Machine-learning estimates, not calculations

| Crystal | Theory | Remark | Work of separation [J/m²] |
|---|---|---|---|
| R-3 Pd20Te7(11-20) on P63/mmc Zr(10-10) | ML-predicted r2SCAN+rVV10 | - | 3.86 |
| Ti(0001) on top of ε-TaN-type TaN(11−20) | ML-predicted r2SCAN+rVV10 | this method has passed no lab check, and failed one on pairs that react | 4.7 |
| C2/m CuAl(001) on P4mm BaTiO3(100) | ML-predicted r2SCAN+rVV10 | this method failed a lab check: work of separation | 2.37 |
| CuZn(110) on top of anatase-type TiO2(101) | ML-predicted r2SCAN+rVV10 | this method failed a lab check: a work of adhesion's change between two substrates | 0.76 |
| film of trigonal Ta2C(01-11) on cubic AuZn(110) | ML-predicted r2SCAN+rVV10 | - | 2.81 |
| Pm-3m LaPb3(100) on Pm-3m Fe4N(100) | ML-predicted r2SCAN+rVV10 | - | 2.38 |
| film of bcc Ta(100) on C15 YNi2(110) | ML-predicted r2SCAN+rVV10 | - | 4.15 |
| P-6m2 MoP(10-11) on P-3m1 MgBr2(0001) | ML-predicted r2SCAN+rVV10 | this method failed a lab check: work of separation | 0.4 |
| P63/mmc Cr2AlC(0001) on Pnma SrH2(100) | ML-predicted r2SCAN+rVV10 | this method failed a lab check: work of separation | 2.01 |
| film of cubic Cs2PbCl6(111) on GaSe(0001) (P63/mmc) | ML-predicted r2SCAN+rVV10 | - | 0.24 |
| film of orthorhombic Zr3AlN(021) on antiperovskite Ti3InN(100) | ML-predicted r2SCAN+rVV10 | - | 3.6 |
| film of cubic Sc3InN(110) on tetragonal TaMoN(001) | ML-predicted r2SCAN+rVV10 | - | 1.77 |
| film of cubic TiRu(110) on cubic Nb3Sn(110) | ML-predicted r2SCAN+rVV10 | - | 4.79 |
| film of fcc Pt(111) on cubic TbHg(110) | ML-predicted r2SCAN+rVV10 | - | 4.12 |
| film of MAX-phase Ti2GaN(0001) on orthorhombic BaI2(001) | ML-predicted r2SCAN+rVV10 | this method failed a lab check: work of separation | 0.94 |
| film of TaN(10-10) (P-62m) on orthorhombic YGe3(021) | ML-predicted r2SCAN+rVV10 | - | 2.65 |